None of the values below was calculated or measured; each is a machine-learned estimate of what the named method would yield. Some random noise has been added.

For a system consisting of Pt(001) deposited over Cl at a coverage of 1/4 ML on SiO2(111) (α-cristobalite structure) (remark: not checked against measurements), the ML-r2SCAN impurity-modified work of separation is 0.1 J/m2.
Based on ML-r2SCAN, the interfacial work of separation for the TiN(001)/α-cristobalite-type SiO2(001) junction incorporating a sheet density of 6.3e14 C atoms per cm² (remark: not checked against measurements) is estimated at 0.4 J/m2.
Going by ML-r2SCAN+rVV10, the interfacial work of separation for the Mg(0001)-on-W-ended tungsten carbide-type WC(0001) interface carrying 10.6 atoms/nm² of Cr (remark: this method has passed no lab check, and failed one on pairs that react) should be 2.51 J/m2.
In the ML-r2SCAN+rVV10 description of a layer of Ru(0001) on a substrate of O-ended delafossite-type PdCoO2(0001) with 6.3e14 Al atoms per square centimetre sandwiched between them (remark: this method has passed no lab check, and failed one on pairs that react), the separation energy per unit area (after relaxation, impurity kept on the side that minimizes the energy) is about 3.7 J/m2.
ML-r2SCAN | an overlayer of Sc(0001) on bixbyite-type In2O3(110) with S at 0.40 monolayer coverage at the buried interface (remark: not checked against measurements) | relaxed separation work | 5.0 J/m2
